Surrogate-model predictions for known or invented materials (not simulated directly).

Task: estimate the ML-r²SCAN result for the (0001) surface of SrBe2V2O8 in R-3 (from the bulk band edges).
Answer: IP 6.13 eV

Q: What does ML-r2SCAN+rVV10 give for the (201) surface of Sr4SeTe3 in C2/m (from the bulk band edges)?
A: The IP is 4.70 eV.

Task: estimate the ML-r2SCAN+rVV10 result for the (1 7 0) face of ZrS3 in Cmcm (from the bulk band edges).
Answer: IP 6.03 eV

Task: estimate the ML-r²SCAN result for the (1 0 1) face of PtBeMgO4 in Pnma (from the bulk band edges).
Answer: IP 5.68 eV

Q: What does ML-HSE give for the (1 0 -1) face of Y2O4 in C2/m (from the bulk band edges)?
A: The IP is 6.60 eV.

Task: estimate the ML-r²SCAN result for the (0001) face of TiSrO3 in R3m (from the bulk band edges).
Answer: IP 4.77 eV

Task: estimate the ML-HSE result for the (001) surface of OsPS in P21/c (from the bulk band edges).
Answer: IP 5.86 eV

Task: estimate the ML-HSE result for the (112) surface of Rb5Fe3O6 in I-42d (from the bulk band edges).
Answer: IP 2.86 eV

Task: estimate the ML-r2SCAN+rVV10 result for the (1 1 0) face of Rb2CS3 in C2/c (from the bulk band edges).
Answer: IP 4.51 eV

Q: What does ML-HSE give for the (0001) face of MgB10N10 in P3m1 (from the bulk band edges)?
A: The IP is 4.68 eV.

Task: estimate the ML-r²SCAN result for the (0 1 -1) face of TbLiTeS in P-1 (from the bulk band edges) (remark: 4f levels left out).
Answer: IP 5.22 eV

Task: estimate the ML-r2SCAN+rVV10 result for the (0 1 0) face of V6Si4O17 in P1 (from the bulk band edges).
Answer: IP 5.25 eV